Properties predicted by machine learning (not first-principles results):

We ran ML-r2SCAN meta-GGA on a (10$\bar{1}$) slab of Nb$_{9}$O$_{21}$(AsO$_{4}$) in C2 and found that its specific surface energy is 0.96 J/m^2.